{"compound": "Ca3MgRu2O9", "space_group": "P63/mmc", "method": "ML-r²SCAN", "remark": "without LO-TO splitting", "maximum zone-center phonon frequency (no LO-TO splitting) [1/cm]": 817}
{"compound": "K3Th2NpN6", "space_group": "C2/m", "method": "ML-B3LYP", "remark": "without LO-TO splitting", "maximum zone-center phonon frequency (no LO-TO splitting) [1/cm]": 636}
{"compound": "FeNbO4", "space_group": "P6322", "method": "ML-r2SCAN+rVV10", "remark": "without LO-TO splitting", "maximum zone-center phonon frequency (no LO-TO splitting) [1/cm]": 830}
{"compound": "AlSbMoO7", "space_group": "Pnma", "method": "ML-r²SCAN", "remark": "without LO-TO splitting", "maximum zone-center phonon frequency (no LO-TO splitting) [1/cm]": 1010}
{"compound": "Ba2NiTiO6", "space_group": "R3m", "method": "ML-r2SCAN+U", "remark": "without LO-TO splitting", "maximum zone-center phonon frequency (no LO-TO splitting) [1/cm]": 718}
{"compound": "Mn8V3Pt21O48", "space_group": "P4/mmm", "method": "ML-r²SCAN", "remark": "without LO-TO splitting", "maximum zone-center phonon frequency (no LO-TO splitting) [1/cm]": 732}
{"compound": "ordered AgHg0.5Mg0.5Cl2", "space_group": "I-42m", "method": "ML-r²SCAN", "remark": "without LO-TO splitting", "maximum zone-center phonon frequency (no LO-TO splitting) [1/cm]": 348}
{"compound": "Al7MoW9O34", "space_group": "Cm", "method": "ML-r2SCAN+U", "remark": "without LO-TO splitting", "maximum zone-center phonon frequency (no LO-TO splitting) [1/cm]": 902}
{"compound": "RbLiMgS2", "space_group": "I-4m2", "method": "ML-r²SCAN", "remark": "without LO-TO splitting", "maximum zone-center phonon frequency (no LO-TO splitting) [1/cm]": 409}
{"compound": "Ba2ScCoO5", "space_group": "Ima2", "method": "ML-r²SCAN", "remark": "without LO-TO splitting", "maximum zone-center phonon frequency (no LO-TO splitting) [1/cm]": 706}
{"compound": "Sr4Sb2Se", "space_group": "Pbam", "method": "ML-r2SCAN+rVV10", "remark": "without LO-TO splitting", "maximum zone-center phonon frequency (no LO-TO splitting) [1/cm]": 181}
{"compound": "Mg2Si5O12", "space_group": "Ima2", "method": "ML-r²SCAN", "remark": "without LO-TO splitting", "maximum zone-center phonon frequency (no LO-TO splitting) [1/cm]": 1228}
{"compound": "Ta3W5InS", "space_group": "P4mm", "method": "ML-r²SCAN", "remark": "without LO-TO splitting", "maximum zone-center phonon frequency (no LO-TO splitting) [1/cm]": 292}
{"compound": "AlZn4FeCoO8", "space_group": "P2/m", "method": "ML-r²SCAN", "remark": "without LO-TO splitting", "maximum zone-center phonon frequency (no LO-TO splitting) [1/cm]": 665}
{"compound": "LiInZrS4", "space_group": "Imma", "method": "ML-r²SCAN", "remark": "without LO-TO splitting", "maximum zone-center phonon frequency (no LO-TO splitting) [1/cm]": 376}
{"compound": "Ba2Dy4Mn2Fe5O17", "space_group": "P4_2nm", "method": "ML-r2SCAN+U", "remark": "without LO-TO splitting", "maximum zone-center phonon frequency (no LO-TO splitting) [1/cm]": 678}